Surrogate-model predictions for known or invented materials:

Calculations on SbCu4 (P4/mcc) with ML-PBEsol + spin-orbit coupling yield a resistivity at 300 K of 10.4 μΩ cm.